| Compound | Space group | Method | Result |
|---|---|---|---|
| Sr3Au2Ge4 | C2/m | ML-r2SCAN | Im ε$_{inter}$ at ħω = 5 eV 6.51 |
| VY$_2$Ge$_2$Te$_8$ | #148 | ML-r2SCAN+rVV10 | phonon cut-off frequency ν$_{max}$ 254 cm⁻¹ |